Co3Pd4Be5 (P4/mmm), (001) surface by ML-DFT (r2SCAN) → E$_{vac}$ − E$_F$ 4.60 eV
Pt$_4$SiSb (No. 62), (001) slab by ML-DFT (r2SCAN) → E$_{vac}$ − E$_F$ 4.75 eV
Mo$_3$PtN (No. 221), (100) slab by ML-DFT (r2SCAN) → E$_{vac}$ − E$_F$ 4.30 eV
HfTa2Si6Ge3 (I4/mmm), (110) surface by ML-DFT (r2SCAN) → E$_{vac}$ − E$_F$ 4.29 eV
Pd$_2$Ni$_7$Si$_3$ (No. 164), (10$\bar{1}$1) slab by ML-DFT (r2SCAN) → E$_{vac}$ − E$_F$ 4.66 eV
FeIr$_2$Au (No. 139), (213) slab by ML-DFT (r2SCAN) → E$_{vac}$ − E$_F$ 4.90 eV
TiAcIrZn (No. 115), (001) slab by ML-DFT (r2SCAN) → E$_{vac}$ − E$_F$ 2.43 eV
CeIr$_3$B (No. 8), (021) slab by ML-DFT (r2SCAN) → E$_{vac}$ − E$_F$ 3.97 eV
Sm$_2$RuB$_3$ (No. 191), (10$\bar{1}$1) slab by ML-DFT (r2SCAN) → E$_{vac}$ − E$_F$ 2.75 eV
ScFeGeTe (No. 156), (0001) slab by ML-DFT (r2SCAN) → E$_{vac}$ − E$_F$ 5.43 eV
Mg$_2$PtNi$_3$ (No. 166), (01$\bar{1}$2) slab by ML-DFT (r2SCAN) → E$_{vac}$ − E$_F$ 4.15 eV
Sc$_4$CrPt$_5$ (No. 83), (210) slab by ML-DFT (r2SCAN) → E$_{vac}$ − E$_F$ 3.76 eV
ZrRhBi$_3$ (No. 65), (010) slab by ML-r²SCAN+rVV10 → E$_{vac}$ − E$_F$ 4.03 eV
Y$_4$TiSb$_5$ (No. 59), (110) slab by ML-r²SCAN+rVV10 → E$_{vac}$ − E$_F$ 3.99 eV
Ca$_3$CuAg$_3$ (No. 12), (010) slab by ML-DFT (r2SCAN) → E$_{vac}$ − E$_F$ 3.12 eV
Sc$_2$Ti$_6$N$_3$ (No. 136), (201) slab by ML-DFT (r2SCAN) → E$_{vac}$ − E$_F$ 3.56 eV